Estimated by a model fitted to DFT

[ML-r2SCAN+rVV10] tetragonal CoGa3(111) on body-centered tetragonal In(101): work of separation per unit area = 1.51 J m-2
[ML-r2SCAN+rVV10] delafossite PtCoO2(01-12) on trigonal SiTe2(0001): work of separation per unit area = 0.87 J m-2
[ML-r2SCAN+rVV10] Pm-3m SrMnO3(110) on Fm-3m CaF2(110): work of separation per unit area = 0.96 J m-2
[ML-r2SCAN+rVV10] hexagonal Mg(0001) on rhombohedral BaTiO3(11-20) (remark: this method failed a lab check: work of separation): work of separation per unit area = 1.06 J m-2
[ML-r2SCAN+rVV10] hcp Er(0001) on tetragonal Sm2O2Te(101) (remark: this method failed a lab check: work of separation): work of separation per unit area = 2.06 J m-2
[ML-r2SCAN+rVV10] orthorhombic LaRh(001) on tetragonal TiAl(101): work of separation per unit area = 2.59 J m-2
[ML-r2SCAN+rVV10] anti-ThCr2Si2-type Gd2BiO2(101) on hexagonal Ta2AlC(0001): work of separation per unit area = 2.63 J m-2
[ML-r2SCAN+rVV10] hexagonal PdTe(10-10) on hexagonal Cr2AlC(10-10): work of separation per unit area = 1.36 J m-2
[ML-r2SCAN+rVV10] fcc Au(111) on rhombohedral RbLuS2(0001) (remark: this method failed a lab check: work of separation): work of separation per unit area = 0.42 J m-2
[ML-r2SCAN+rVV10] L10 MnPt(001) on cubic HoTl(110): work of separation per unit area = 2.81 J m-2
[ML-r2SCAN+rVV10] C49 ZrSi2(001) on cubic Laves phase PrPt2(110): work of separation per unit area = 3.34 J m-2
[ML-r2SCAN+rVV10] orthorhombic Ru2Si(001) on orthorhombic V2MoO8(010) (remark: this method failed a lab check: work of separation): work of separation per unit area = 2.34 J m-2